# Neural-network predictions (not calculations)

## potassium copper silicide (KCu<sub>5</sub>Si<sub>3</sub>) (Cmcm), (0 1 0) surface
ML-DFT (r2SCAN) results
E<sub>surf</sub>: 0.88 J/m^2

## Ta4FeTe3Os3C (C222)
ML-DFT (r2SCAN) results
bulk modulus K: 171 GPa

## In(001) contact to single-layer TiS<sub>3</sub>
ML-r2SCAN+rVV10 with HSE06 band edges results
remark: this method failed a lab check
n-type barrier height: 0.19 eV

## Mn-Rh-Ga compound MnRh<sub>2</sub>Ga<sub>3</sub> (P4/mmm), (0 0 1) surface
ML-RPBE results
RPBE adsorption energy of C: 2.61 eV

## monolayer MoTe2 on NiAl(110)
ML-r2SCAN+rVV10 results
work of separation without relaxation: 0.78 J/m^2

## strontium nitride (SrN<sub>4</sub>) (I4/mmm), (1 0 2) surface
ML-DFT (r2SCAN) results
E<sub>surf</sub>: 0.32 J/m^2

## amorphous Si53Al29Ti18 oxynitride with 8% N
ML-hybrid DFT (HSE06) results
remark: a learned potential made the glass
estimated band gap (tail states included): 3.74 eV

## non-crystalline Y<sub>2</sub>O<sub>3</sub>–La<sub>2</sub>O<sub>3</sub>–Ta<sub>2</sub>O<sub>5</sub> (65 mol% Y<sub>2</sub>O<sub>3</sub>, 28 mol% La<sub>2</sub>O<sub>3</sub>, 7 mol% Ta<sub>2</sub>O<sub>5</sub>)
ML-r2SCAN+rVV10 results
remark: a learned potential made the glass
formation energy relative to the pure elements: -3.73 eV/atom